A fitted model's guesses for known or invented materials (not simulated directly)

Calculations on Sr2ScV3O9 (space group C2/m, #12) with ML-r²SCAN+U shifted to the HSE06 gap yield a refractive index at long wavelengths of 2.58.
With ML-r²SCAN shifted to the HSE06 gap, we obtain for KNpO2(CO3) (space group Pmn21, #31) a refractive index at long wavelengths of 1.66.
With ML-r²SCAN shifted to the HSE06 gap, we obtain for Cs2Ag2GeS4 (space group Fddd) a refractive index at long wavelengths of 2.14.
With ML-r²SCAN shifted to the HSE06 gap with spin–orbit coupling, we obtain for Na3BaAs2 (space group Immm, #71) a refractive index at long wavelengths of 2.84.
Calculations on C7H3AuN2O2P (space group P21/c, #14) with ML-r²SCAN+rVV10 shifted to the HSE06 gap yield a refractive index at long wavelengths of 1.94.
With ML-r²SCAN shifted to the HSE06 gap, we obtain for La4CuO7 (space group R32) a refractive index at long wavelengths of 2.07.
With ML-r²SCAN shifted to the HSE06 gap, we obtain for Li2ThAs2 (space group P-3m1, #164) a refractive index at long wavelengths of 3.20.
With ML-r²SCAN+U shifted to the HSE06 gap, we obtain for K2CuPt2O6 (space group C2/m, #12) a refractive index at long wavelengths of 2.08.